Machine-learning estimates, not calculations

P31c Si3N4(10-10) on P-62m CaP(10-10) by ML-estimated r2SCAN+rVV10 -> work of separation W_sep 2.9 J/m^2
film of orthorhombic Cr3C2 (100) on cubic NbIr3 (110) by ML-estimated r2SCAN+rVV10 -> work of separation W_sep 5.6 J/m^2
film of cubic NaF (100) on cubic TaRuSb (110) by ML-estimated r2SCAN+rVV10 -> work of separation W_sep 0.7 J/m^2
film of cubic Ni (100) on cubic KF (100) by ML-estimated r2SCAN+rVV10 (remark: this method failed a lab check: work of separation) -> work of separation W_sep 0.4 J/m^2
film of rhombohedral Zr3O (0001) on hexagonal La (0001) by ML-estimated r2SCAN+rVV10 -> work of separation W_sep 2.5 J/m^2
film of cubic Pt (111) on orthorhombic Ca2SnO4 (010) by ML-estimated r2SCAN+rVV10 (remark: this method failed a lab check: work of separation) -> work of separation W_sep 1.7 J/m^2
film of cubic Li2S (110) on tetragonal AgLaOS (001) by ML-estimated r2SCAN+rVV10 -> work of separation W_sep 0.8 J/m^2
film of cubic Ni3Si (100) on cubic BaMoO3 (110) by ML-estimated r2SCAN+rVV10 -> work of separation W_sep 2 J/m^2
film of tetragonal WSi2 (001) on trigonal HfS2 (0001) by ML-estimated r2SCAN+rVV10 (remark: this method failed a lab check: work of separation) -> work of separation W_sep 0.8 J/m^2
Pnma PtSi(100) on P63/m Ba4Ta2O9(0001) by ML-estimated r2SCAN+rVV10 (remark: this method failed a lab check: work of separation) -> work of separation W_sep 0.7 J/m^2
Al (111) deposited on ZnGa2O4 (001) by ML-estimated r2SCAN+rVV10 (remark: this method failed a lab check: a work of adhesion's change between two substrates) -> work of separation W_sep 1.3 J/m^2
film of cubic Rh (111) on orthorhombic KNbO3 (100) by ML-estimated r2SCAN+rVV10 (remark: this method failed a lab check: work of separation) -> work of separation W_sep 0.5 J/m^2
film of orthorhombic PtSi (100) on cubic Ti3InN (100) by ML-estimated r2SCAN+rVV10 -> work of separation W_sep 3.4 J/m^2
film of W (100) (Im-3m) on orthorhombic Ag2GeO3 (001) by ML-estimated r2SCAN+rVV10 (remark: this method failed a lab check: work of separation) -> work of separation W_sep 3.3 J/m^2
film of cubic NiMnSb (100) on cubic ErSb (100) by ML-estimated r2SCAN+rVV10 -> work of separation W_sep 2.6 J/m^2
film of tetragonal Pt2Si (101) on hexagonal Hf5Si3 (0001) by ML-estimated r2SCAN+rVV10 -> work of separation W_sep 3.9 J/m^2
P-31m Ta2N(10-10) on Cmcm MgTi2O5(110) by ML-estimated r2SCAN+rVV10 (remark: this method failed a lab check: work of separation) -> work of separation W_sep 2.4 J/m^2
film of orthorhombic Pd7Se4 (110) on orthorhombic Ni3B (010) by ML-estimated r2SCAN+rVV10 -> work of separation W_sep 3.4 J/m^2
film of tetragonal Y2BiO2 (001) on orthorhombic Ir2Si (010) by ML-estimated r2SCAN+rVV10 -> work of separation W_sep 3.2 J/m^2
P63/mmc Zr2InN(0001) on Pnma SrCO3(100) by ML-estimated r2SCAN+rVV10 (remark: this method failed a lab check: work of separation) -> work of separation W_sep 1.3 J/m^2
film of hexagonal Ti5Si3 (10-10) on tetragonal CuInTe2 (110) by ML-estimated r2SCAN+rVV10 (remark: this method failed a lab check: work of separation) -> work of separation W_sep 2.1 J/m^2
film of trigonal ZrTe2 (0001) on hexagonal Hf5Ge3 (0001) by ML-estimated r2SCAN+rVV10 -> work of separation W_sep 1.7 J/m^2
P-3m1 Nd2O3(0001) on R-3m RbLuS2(0001) by ML-estimated r2SCAN+rVV10 -> work of separation W_sep 0.2 J/m^2
film of cubic Fe3Al (100) on monoclinic Pt3Si (11-1) by ML-estimated r2SCAN+rVV10 -> work of separation W_sep 4.3 J/m^2
film of cubic Ca (111) on cubic MgCu2 (110) by ML-estimated r2SCAN+rVV10 -> work of separation W_sep 2.2 J/m^2
film of cubic ScSe (100) on tetragonal FeNi (101) by ML-estimated r2SCAN+rVV10 -> work of separation W_sep 1.9 J/m^2
film of hexagonal Ni3N (11-21) on monoclinic ZrS3 (001) by ML-estimated r2SCAN+rVV10 (remark: this method failed a lab check: work of separation) -> work of separation W_sep 1.3 J/m^2
film of hexagonal Hf (0001) on hexagonal Ru (10-10) by ML-estimated r2SCAN+rVV10 -> work of separation W_sep 5.9 J/m^2
film of cubic KH (110) on cubic SrZrO3 (110) by ML-estimated r2SCAN+rVV10 -> work of separation W_sep 0.9 J/m^2
film of hexagonal TiB2 (10-12) on TiO2 (100) (P42/mnm) by ML-estimated r2SCAN+rVV10 (remark: this method failed a lab check: work of separation) -> work of separation W_sep 2.2 J/m^2
film of orthorhombic Cu3Sn (100) on tetragonal Sn (100) by ML-estimated r2SCAN+rVV10 -> work of separation W_sep 1.3 J/m^2
film of tetragonal YSi2 (001) on rhombohedral CaCN2 (11-20) by ML-estimated r2SCAN+rVV10 (remark: this method failed a lab check: work of separation) -> work of separation W_sep 0.6 J/m^2